| Crystal | Method | Remark | Result |
|---|---|---|---|
| amorphous Al0.47Si0.32La0.21O0.94N0.48 | ML-DFT (r2SCAN) | a learned potential made the glass | estimated band gap E_g including band-tail states 3.1 eV |
| amorphous Se59Ge25Ga16 | ML-hybrid DFT (HSE06) | a learned potential made the glass | estimated E_g excluding tail states 2.2 eV |
| amorphous Sb55Mg31Sr14 oxynitride with 34% N | ML-DFT (r2SCAN) | a learned potential made the glass | estimated band gap E_g including band-tail states 2.2 eV |
| amorphous Te67Ge24Ga9 | ML-hybrid DFT (HSE06) | a learned potential made the glass | estimated E_g excluding tail states 1.3 eV |
| amorphous Se70As17Ga9Te4 | ML-hybrid DFT (HSE06) | a learned potential made the glass | estimated E_g excluding tail states 1.9 eV |
| amorphous MgO–La2O3–SiO2–Ta2O5 (66.3 mol% MgO, 13.9 mol% La2O3, 13.3 mol% SiO2, 6.6 mol% Ta2O5) | ML-DFT (r2SCAN) | a learned potential made the glass | estimated band gap E_g including band-tail states 4.0 eV |
| amorphous GeO2–Ta2O5 (83 mol% GeO2, 17 mol% Ta2O5) | ML-hybrid DFT (HSE06) | a learned potential made the glass | estimated band gap E_g including band-tail states 4.9 eV |
| amorphous Al2O3–SiO2–La2O3 (34.1 mol% Al2O3, 55.1 mol% SiO2, 10.9 mol% La2O3) | ML-hybrid DFT (HSE06) | a learned potential made the glass | estimated band gap E_g including band-tail states 5.6 eV |
| amorphous S55Te25Si20 | ML-r2SCAN+D3 | a learned potential made the glass | estimated E_g excluding tail states 1.7 eV |
| amorphous Si0.77Ti0.16Ta0.07O1.69N0.23 | ML-hybrid DFT (HSE06) | a learned potential made the glass | estimated band gap E_g including band-tail states 3.6 eV |
| amorphous Te74Si16Ge10 | ML-r2SCAN+D3 | a learned potential made the glass | estimated E_g excluding tail states 1.1 eV |
| amorphous MgO–SiO2–Y2O3 (60.2 mol% MgO, 32.3 mol% SiO2, 7.5 mol% Y2O3) | ML-hybrid DFT (HSE06) | a learned potential made the glass | estimated band gap E_g including band-tail states 5.2 eV |